Surrogate-model predictions

P4/mmm BaNb7O9(001) on P42/m PdS(001)
functional: estimated r²SCAN+rVV10
remark: this method failed a lab check: work of separation
interfacial work of separation: 1.51 J/m2

I4/mmm Ca4Bi2O(001) on P42/mnm SnO2(110)
functional: estimated r²SCAN+rVV10
interfacial work of separation: 1.25 J/m2

Pm-3m ZrRh3(100) on Fd-3m Si(111)
functional: estimated r²SCAN+rVV10
remark: this method failed a lab check: work of separation
interfacial work of separation: 5.32 J/m2

hexagonal Mg(0001) on a body-centered cubic Li(100) substrate
functional: estimated r²SCAN+rVV10
interfacial work of separation: 1.02 J/m2

tetragonal ZrH$_2$(101) on a cubic BAs(111)B substrate
functional: estimated r²SCAN+rVV10
remark: this method failed a lab check: work of separation
interfacial work of separation: 2.17 J/m2

hexagonal Sr(10$\bar{1}$0) on a trigonal BeF$_2$(10$\bar{1}$1) substrate
functional: estimated r²SCAN+rVV10
remark: this method failed a lab check: work of separation
interfacial work of separation: 0.87 J/m2

orthorhombic Pd$_3$Te$_2$(110) on a hexagonal Hf$_5$Al$_3$N(0001) substrate
functional: estimated r²SCAN+rVV10
interfacial work of separation: 3.57 J/m2

cubic Rb$_2$Se(111) on a cubic GaAs(110) substrate
functional: estimated r²SCAN+rVV10
interfacial work of separation: 0.23 J/m2

Fd-3m LaRh2(110) on Pm-3m LaSn3(110)
functional: estimated r²SCAN+rVV10
interfacial work of separation: 2.78 J/m2

P63/mmc Ru(0001) on Pbam Y4C5(010)
functional: estimated r²SCAN+rVV10
interfacial work of separation: 3.65 J/m2

α-V$_3$S(101) on an orthorhombic Nb$_2$C(100) substrate
functional: estimated r²SCAN+rVV10
interfacial work of separation: 4.27 J/m2

cubic Co$_2$MnSi(211) on a bct In(101) substrate
functional: estimated r²SCAN+rVV10
interfacial work of separation: 2.35 J/m2

D03 LaMg$_3$(111) on an orthorhombic ScSi(111) substrate
functional: estimated r²SCAN+rVV10
interfacial work of separation: 1.8 J/m2

Ta(110) on W2C(101) (ζ-Fe2N structure)
functional: estimated r²SCAN+rVV10
remark: this method has passed no lab check, and failed one on pairs that react
interfacial work of separation: 5.06 J/m2

Al(001) on NbSi$_2$(11$\bar{2}$1)
functional: estimated r²SCAN+rVV10
remark: this method has passed no lab check, and failed one on pairs that react
interfacial work of separation: 2.58 J/m2

cubic CuBr(110) on a cubic perovskite RbGeI$_3$(110) substrate
functional: estimated r²SCAN+rVV10
interfacial work of separation: 0.23 J/m2

cubic CoGa(111) on an α-B$_6$O(0001) substrate
functional: estimated r²SCAN+rVV10
remark: this method failed a lab check: work of separation
interfacial work of separation: 3.53 J/m2

CsCl-type ErMg(110) on an orthorhombic Ca$_3$GeO(121) substrate
functional: estimated r²SCAN+rVV10
remark: this method failed a lab check: work of separation
interfacial work of separation: 1.18 J/m2

hexagonal Ti$_2$GaC(0001) on a 1:2 ordered perovskite Ba$_3$MgNb$_2$O$_9$(01$\bar{1}$1) substrate
functional: estimated r²SCAN+rVV10
remark: this method failed a lab check: work of separation
interfacial work of separation: 2.78 J/m2

413 MAX phase AlTi$_4$N$_3$(0001) on a tetragonal FePt(100) substrate
functional: estimated r²SCAN+rVV10
interfacial work of separation: 5.01 J/m2

cubic SrTl(110) on a monoclinic MgV$_2$O$_6$(001) substrate
functional: estimated r²SCAN+rVV10
remark: this method failed a lab check: work of separation
interfacial work of separation: 1.26 J/m2

orthorhombic Ca$_2$SnO$_4$(101) on an orthorhombic ScAlN$_2$(110) [wurtzite (10-10)] substrate
functional: estimated r²SCAN+rVV10
interfacial work of separation: 1.51 J/m2

face-centered cubic Au(100) on a hexagonal Zr(10$\bar{1}$1) substrate
functional: estimated r²SCAN+rVV10
interfacial work of separation: 3.98 J/m2

CuAu-type NbIr(110) on an α-Li$_3$N(11$\bar{2}$0) substrate
functional: estimated r²SCAN+rVV10
remark: this method failed a lab check: work of separation
interfacial work of separation: 3.13 J/m2